Neural-network predictions for known or invented materials (not calculations)

We ran ML-r2SCAN meta-GGA on AlLa2Pd10 (I4/mmm, No. 139) and found that its bulk resistivity at room temperature is 25.0 μΩ·cm.